Estimates for ideal, clean interfaces

trigonal MgI₂ (01-11)/α-SeO₂ (100) junction
functional: estimated r²SCAN+rVV10
work of separation: 0.3 J/m²

fcc Cu (110)/β-Mn-type Mo₃Al₂C (110) junction
functional: estimated r²SCAN+rVV10
work of separation: 3.77 J/m²